| Compound | Theory | Unrelaxed work of separation [J/m²] |
|---|---|---|
| monolayer HfS2 on Mo(110) | ML-r²SCAN+rVV10 | 2.1 |
| Ir(110)/monolayer MoSi2N4 junction | ML-r²SCAN+rVV10 | 0.8 |